ML-r2SCAN+U gives MnSc6O12 [P21, monoclinic] a maximum sphere-projected spin moment of 2.42 Bohr magnetons.
ML-DFT-r2SCAN predicts that CaFeCoP2 [I-4m2, tetragonal] has a maximum sphere-projected spin moment of 1.01 Bohr magnetons.
ML-r2SCAN+rVV10 gives RbNpTe4 [P4/nbm, tetragonal] a maximum sphere-projected spin moment of 3.82 Bohr magnetons.
ML-DFT-r2SCAN predicts that BaSc2VGaOsN4 [P4/mmm] has a maximum sphere-projected spin moment of 0.73 Bohr magnetons.
ML-r2SCAN+U predicts that Mg6Ta2Co3SbO18 [P21/m] has a maximum sphere-projected spin moment of 2.89 Bohr magnetons.
ML-r2SCAN+U predicts that ZnScCrO4 [Imma, orthorhombic] has a maximum sphere-projected spin moment of 2.46 Bohr magnetons.
ML-DFT-r2SCAN predicts that Au2Cr3TaS8 [Pmna, orthorhombic] has a maximum sphere-projected spin moment of 2.71 Bohr magnetons.
ML-DFT-r2SCAN predicts that Mg2Pu3O8 [C2/m, monoclinic] has a maximum sphere-projected spin moment of 3.59 Bohr magnetons.
ML-DFT-r2SCAN gives Ta4Cr3Fe3Ir2 [F-43m] a maximum sphere-projected spin moment of 2.40 Bohr magnetons.
ML-DFT-r2SCAN gives CoPd2Ag [P4/mmm, tetragonal] a maximum sphere-projected spin moment of 2.31 Bohr magnetons.
ML-r2SCAN+rVV10 predicts that Rb2NaNpSe4 [P2/m] has a maximum sphere-projected spin moment of 2.71 Bohr magnetons.
ML-r2SCAN+U predicts that CaV2CrF13 [P-1, triclinic] has a maximum sphere-projected spin moment of 2.36 Bohr magnetons.